These calculated values have been blurred a little, so none is exact

1. ordered Hf0.5Zr0.5O2 (Pc), substitutional Al on the Zr site (Al_Zr), an ordered alloy: approximate HSE (remark: the host may rearrange around Al_Zr(+1)) transition level below conduction band (+1/0) 5.56 eV